Machine-learning estimates, not calculations

Crystal, Functional, Remark, Result
Ti-terminated 211 MAX-structured Ti2AlN(0001) with a Pt3Sn(111) overlayer, ML-r²SCAN+rVV10, "this method has passed no lab check, and failed one on pairs that react", ideal work of separation (W_sep) 5.1 J/m²
hexagonal Ru(10-10)/orthorhombic Pd3S(111) interface, ML-r²SCAN+rVV10, -, separation work 3.8 J/m²